formula, space group, functional, result
Cl18K2MnTi6, R-3, ML-r²SCAN+U, valence band DOS mass 8 m0
Ge4PtV3, Pm, ML-r²SCAN, resistivity × MFP along the best axis 32 ×10⁻¹⁶ Ω m²
Al8Pb7Tl, Fm-3m, ML-r²SCAN+rVV10, density 7.6 g/cm³
Fe2LiNi2, C2/m, ML-r²SCAN, absolute spin polarisation at the Fermi level 52 %
BiVMoO6, Pna21, ML-r²SCAN+U, density 6.8 g/cm³
Y3Ag2Ga4, C2/m, ML-r²SCAN, ratio of bulk to shear moduli (K/G) 1.6
Fr2RbK3F6, Pnma, ML-r²SCAN+SOC, r²SCAN energy gap with spin-orbit interaction 5.9 eV
Tl4NiTe7P, P213, ML-r²SCAN, E_bind of the hole polaron 9 meV